# Output of a DFT surrogate for possibly hypothetical materials

rhombohedral Mg₃₆MnFe₂O₃₉ (space group No. 148), Mg and Fe on each other's sites, charge: 0 | ML-r²SCAN | close anti-site pair energy: -0.2 eV
cubic Al₁₂Tl₂AsP₁₃ (space group No. 215), Al and Tl on each other's sites, charge: 0 | ML-r²SCAN | close anti-site pair energy: -0.2 eV
orthorhombic LaGaAl (space group No. 62), Al and La on each other's sites, charge: 0 | ML-r²SCAN | close anti-site pair energy: 2.7 eV
YGaGeO5 (space group Pbam), Ga and Ge on each other's sites, charge: 0 | ML-r²SCAN | close anti-site pair energy: 0.6 eV